Values estimated by a neural network (not first-principles results):

With ML-DFT-r2SCAN, we obtain for SrCu₄O₃ (space group I4₁/amd) a predicted band gap including spin-orbit coupling of 1.24 eV.
Calculations on Tl₃Sb₂Br₉ (space group Cm) with ML-DFT-HSE06 yield a predicted band gap including spin-orbit coupling of 2.26 eV.
Calculations on NaCaBiO₄ (space group Pnma) with ML-DFT-HSE06 yield a predicted band gap including spin-orbit coupling of 2.64 eV.
Calculations on Al₂C₄N₇ (space group Cm) with ML-DFT-HSE06 yield a predicted band gap including spin-orbit coupling of 2.11 eV.